K1 Lu1 O2 (space group R-3c) by ML-r2SCAN → electron effective mass along the c axis 0.6 m_e
Pb18H24TiN14O6 (space group R-3) by ML-r²SCAN+SOC → spin splitting of the conduction band 0 meV
C8H8Se2O (space group Cm) by ML-r²SCAN+rVV10 shifted to the HSE06 gap → long-wavelength Δn 0.3
Bi1 Pt3 Y2 (space group P4/mmm) by ML-r2SCAN → cohesive energy 5.6 eV per atom
Ac2 S4 Sr1 (space group I-42d), substitutional Li impurity at the Sr site by ML-DD-RSH-CAM (remark: further charges may be stable) → (0/−) thermodynamic transition level below the conduction band edge 2.9 eV
Nb4 V5 Zr1 (space group P2_1/m) by ML-r2SCAN → normalized volume derivative of the magnetic moment, (V/M)(dM/dV) 4.2
As9 Ba2 Rb23 Te6 (space group C2/m) by ML-r²SCAN+rVV10 → cohesive energy 2.5 eV per atom
Hf1 O8 Sr6 (space group P-4n2) by ML-PBEsol+U → band strength A of the most intense IR absorption 3125 km/mol
Ni1 Os4 Sc5 (space group P-42m) by ML-r2SCAN → ρλ product along the best axis 9 ×10⁻¹⁶ Ω m²
Li2 Nb1 Rb1 Se4 (space group Ama2) by ML-r²SCAN+SOC → spin splitting of the conduction band 0 meV
Cu1 Ir6 Rh10 Sc3 (space group P-42m) by ML-r2SCAN → real part of the dielectric function at 633 nm -18
Ga1 In2 La1 Ni2 Y2 (space group P2) by ML-r2SCAN → net magnetic moment μ 0.00 Bohr magnetons per atom
Mn2 Rh1 Se6 (space group P-31m) by ML-r²SCAN+rVV10 → largest sphere-integrated spin magnetic moment 3.2 μB
CaCdS2 (space group P-4m2), at 300 K by ML-r2SCAN → lattice contribution to the thermal diffusivity 3.8 mm²/s
SnS2 (space group P-3m1), Sb on Sn's site, in the growth that favours it most by ML-r²SCAN+rVV10 with HSE06 band edges (remark: further charges may be stable) → E_f(q = -1, EF = E_VBM) 2.3 eV
Y2TiTaSi2 (space group P-4m2) by ML-r2SCAN → D(EF) 0.51 per eV per atom
Ge3 Mg1 Ni4 Sr2 (space group P-4m2) by ML-r2SCAN → spectral reflectance R(λ) at 550 nm 55 %
film of Ir on GaN(0001) by ML-r²SCAN with HSE06 band edges (remark: this method failed a lab check) → p-type barrier height 1.3 eV
C1 La6 O1 Sn2 (space group Fm-3m) by ML-r2SCAN → net magnetic moment μ 0.00 Bohr magnetons per atom
Rh4 Ti1 Zn2 Zr1 (space group P4/mmm) by ML-r2SCAN → interband part of Im ε(ω) at a photon energy of 2 eV 16
Ba3 Ca2 O12 Ra1 W2 (space group P1), temp. 300 K by ML-r2SCAN → lattice contribution to the thermal diffusivity 0.5 mm²/s
Ca3 Se4 Sn1 (space group Pmmm) by ML-r²SCAN+SOC → magnitude of the valence-band spin splitting 0.0 meV
Cs2 Ge1 O7 Ti1 Zr1 (space group Cmm2) by ML-r2SCAN → centroid of the phonon DOS 326 cm⁻¹
Cl2 Ra1 (space group P-62m) by ML-r²SCAN+rVV10 shifted to the HSE06 gap → predicted absorption onset relative to the band gap 0.33 eV